Estimates, from a fitted model

Columns: ML-estimated highest zone-center phonon frequency [cm^-1]; ML-estimated Young's modulus [GPa]; ML-estimated bulk modulus [GPa]
Sn3P4 = 343 77 47
HgFeAsS = 377 63 52
Cd0.1Mg0.9Se = 295 78 60
As0.2C0.8 = 1597 112 52
Ho4Bi3 = 167 82 65
MnAl2MgO6 = 767 272 180
NaBC4NF9 = 1835 12.2 11
RbAg4C8N11 = 2292 16.4 16
BaBi2O4 = 641 46.0 26
Li2Ge3O7 = 890 143 100
Ag2PdC2 = 1255 85 90
K4CoO3 = 543 33.7 38
Ce2Zr1.94Hf0.06O7 = 690 214 170
Rb3V4RhO13 = 966 58 45
KV2O5 = 1027 59 38
Eu0.005Y0.995VO4 = 890 139 130